Approximate values from a learned model for real and hypothetical materials (not simulated directly)

compound & theory & interface energy [J/m²] \\
\hline
VSb2 on GaSb(110) & ML-r2SCAN & 0.79 \\
W on Ge(001) & ML-r2SCAN & 1.92 \\
Hf3Si2 on 6H-SiC(000-1) & ML-r2SCAN & 1.84 \\
VIr3 on In2AsP(110) & ML-r2SCAN & 1.09 \\
Y3Ge5 on O-terminated diamond(001) & ML-r2SCAN & -4.08 \\
Ho on β-Ga2O3(100) & ML-r2SCAN & -6.92 \\
Mo3P on ZnO(000-1) & ML-r2SCAN & 0.39 \\
Ta on InGaAs2(110) & ML-r2SCAN & 0.25 \\
LuB2 on BeTe(001) & ML-r2SCAN & 0.70 \\
PtAl2 on diamond(111) & ML-r2SCAN & 3.43 \\
ZrNi on 3C-SiC(110) & ML-r2SCAN & 1.58 \\
Mo on BP(001) & ML-r2SCAN & 1.55 \\